Neural-network predictions.

Calculations on silicon aluminum strontium titanium oxynitride glass (Si0.32Al0.31Sr0.3Ti0.07O0.872N0.449) with ML-hybrid DFT (HSE06) (remark: a learned potential made the glass) yield an estimated band gap including tail states of 3.66 eV.